{"compound": "Zn2Ga9Al", "space_group": "P4/mmm", "method": "ML-r²SCAN", "interband ε2 (5 eV)": 1.04}
{"compound": "Sc4AuC2S", "space_group": "P-6m2", "method": "ML-r²SCAN", "interband ε2 (5 eV)": 6.82}
{"compound": "Ca15Ni", "space_group": "P-6m2", "method": "ML-r²SCAN", "interband ε2 (5 eV)": 2.06}
{"compound": "SrAgBi2", "space_group": "R-3", "method": "ML-r²SCAN+rVV10", "interband ε2 (5 eV)": 6.56}
{"compound": "YZr2Cu9", "space_group": "R-3m", "method": "ML-r²SCAN", "interband ε2 (5 eV)": 7.13}
{"compound": "Y2Ir3Ge4", "space_group": "Cmce", "method": "ML-r²SCAN", "interband ε2 (5 eV)": 10.7}
{"compound": "YbNiRhAs2", "space_group": "P4/nmm", "method": "ML-r²SCAN", "interband ε2 (5 eV)": 7.72}
{"compound": "TiTaTe4", "space_group": "Cmmm", "method": "ML-r²SCAN+U", "interband ε2 (5 eV)": 9.2}
{"compound": "SrZnSn5", "space_group": "Cmc2_1", "method": "ML-r²SCAN", "interband ε2 (5 eV)": 4.29}
{"compound": "Au2Li", "space_group": "Cmcm", "method": "ML-r²SCAN", "interband ε2 (5 eV)": 4.44}
{"compound": "NiMn2S4", "space_group": "Fd-3m", "method": "ML-r²SCAN", "interband ε2 (5 eV)": 4.92}
{"compound": "Ca4TiRh5", "space_group": "P4/mmm", "method": "ML-r²SCAN", "interband ε2 (5 eV)": 7.03}
{"compound": "Zn4IrCu3", "space_group": "P4/mmm", "method": "ML-r²SCAN", "interband ε2 (5 eV)": 7.23}
{"compound": "SrIrRh3", "space_group": "Imma", "method": "ML-r²SCAN", "interband ε2 (5 eV)": 5.32}
{"compound": "La2Ru3Ir", "space_group": "R-3m", "method": "ML-r²SCAN", "interband ε2 (5 eV)": 9.8}
{"compound": "Mg2Rh4SnB", "space_group": "I4/m", "method": "ML-r²SCAN", "interband ε2 (5 eV)": 6.93}
{"compound": "Zr2CaGa3", "space_group": "Fmmm", "method": "ML-r²SCAN", "interband ε2 (5 eV)": 9.7}
{"compound": "Sr8AgZn2", "space_group": "C2/m", "method": "ML-r²SCAN", "interband ε2 (5 eV)": 2.17}
{"compound": "La2AgO2", "space_group": "I4/mmm", "method": "ML-r²SCAN", "interband ε2 (5 eV)": 4.00}
{"compound": "ZrMnZn2Sn4", "space_group": "P4mm", "method": "ML-r²SCAN", "interband ε2 (5 eV)": 7.80}
{"compound": "Ga3GeS2", "space_group": "Immm", "method": "ML-r²SCAN", "interband ε2 (5 eV)": 8.9}
{"compound": "Ba7Sc4Sn3O5", "space_group": "Amm2", "method": "ML-r²SCAN+rVV10", "interband ε2 (5 eV)": 4.55}
{"compound": "Ti7Mn8Ga", "space_group": "P4mm", "method": "ML-r²SCAN", "interband ε2 (5 eV)": 9.9}
{"compound": "SrAgAs", "space_group": "P1", "method": "ML-r²SCAN", "interband ε2 (5 eV)": 6.60}